an ML model of the study of adsorption in HSE06 (starting from r2SCAN's structures) gives the (111) surface of Dy5B2C5 (P4/ncc) an adsorption energy of H by HSE06 of -1.21 eV.